Machine-learning estimates for known or invented materials (not calculations).

ML-r2SCAN meta-GGA gives SrRhO3 [Pnma] a formation energy per atom of -1.84 eV atom⁻¹.
ML-r²SCAN+rVV10 predicts that Mg2CdTe3 [C2/c] has a formation energy per atom of -0.78 eV atom⁻¹.
ML-r²SCAN+rVV10 predicts that C10H12BN3O2 [Pc] has a formation energy per atom of -0.26 eV atom⁻¹.
ML-r2SCAN meta-GGA gives Li18Be11Sn9AsHS39 [P1] a formation energy per atom of -1.04 eV atom⁻¹.
ML-r2SCAN meta-GGA predicts that Ti49Si15 [P1] has a formation energy per atom of -0.49 eV atom⁻¹.
ML-r2SCAN meta-GGA predicts that SrCaSiSe3S [P21/m] has a formation energy per atom of -1.64 eV atom⁻¹.
ML-r²SCAN+rVV10 predicts that Mg4Pd3AuN4 [Cmc21] has a formation energy per atom of -0.45 eV atom⁻¹.
ML-r2SCAN meta-GGA predicts that CaSn2O5 [Cmcm] has a formation energy per atom of -2.18 eV atom⁻¹.
ML-r²SCAN+rVV10 gives MoAl15Bi8As8 [C2] a formation energy per atom of -0.16 eV atom⁻¹.
ML-r2SCAN meta-GGA predicts that Sc11Ni3SbS7 [R-3m] has a formation energy per atom of -1.55 eV atom⁻¹.
ML-r²SCAN+rVV10 gives Sr4Ti3I6N9Cl11 [R-3m] a formation energy per atom of -1.47 eV atom⁻¹.
ML-r2SCAN meta-GGA predicts that W2Rh5La5 [C2/m] has a formation energy per atom of -0.47 eV atom⁻¹.
ML-r2SCAN meta-GGA gives CaIrBN [P4/nmm] a formation energy per atom of -0.98 eV atom⁻¹.
ML-r2SCAN meta-GGA gives Ba3SrTi2Pt2O12 [P21/c] a formation energy per atom of -2.60 eV atom⁻¹.
ML-r2SCAN meta-GGA gives Mg2Pt4Ge [P4/mmm] a formation energy per atom of -0.69 eV atom⁻¹.
ML-r2SCAN meta-GGA gives MgRhPd6 [P4/mmm] a formation energy per atom of -0.19 eV atom⁻¹.
ML-r2SCAN meta-GGA gives InGa5As6 [P3m1] a formation energy per atom of -0.42 eV atom⁻¹.
ML-r2SCAN meta-GGA predicts that In2Ge3Sn [C2/c] has a formation energy per atom of 0.05 eV atom⁻¹.
ML-r2SCAN meta-GGA predicts that La5AgRh2 [I4/mcm] has a formation energy per atom of -0.50 eV atom⁻¹.
ML-r²SCAN+rVV10 gives La6Ti2SeO [P-1] a formation energy per atom of -0.95 eV atom⁻¹.
ML-r2SCAN meta-GGA gives Hf16C8Ti7I [P-6m2] a formation energy per atom of -0.56 eV atom⁻¹.
ML-r2SCAN meta-GGA gives NaRu8Si10O30 [P1] a formation energy per atom of -2.14 eV atom⁻¹.
ML-r²SCAN+rVV10 predicts that AlNbMoO7 [P21/m] has a formation energy per atom of -2.67 eV atom⁻¹.
ML-r2SCAN meta-GGA predicts that AgTa2O6 [Pbcn] has a formation energy per atom of -2.40 eV atom⁻¹.